Estimates for ideal, clean interfaces

TiRu(110) [Pm-3m]/MoO<sub>2</sub>(100) [P4<sub>2</sub>/mnm] interface; ML-predicted r2SCAN+rVV10; work of separation: 3.2 J/m²
HfW<sub>2</sub>(111) [Fd-3m]/TiRu(100) [Pm-3m] interface; ML-predicted r2SCAN+rVV10; work of separation: 5.3 J/m²
Ag<sub>2</sub>BaGeS<sub>4</sub>(001) [I-42m]/PbTe(110) [Fm-3m] interface; ML-predicted r2SCAN+rVV10; work of separation: 0.5 J/m²
HfMo<sub>2</sub>(111) [Fd-3m]/RbF(100) [Fm-3m] interface; ML-predicted r2SCAN+rVV10 (remark: this method failed a lab check: work of separation); work of separation: 1.1 J/m²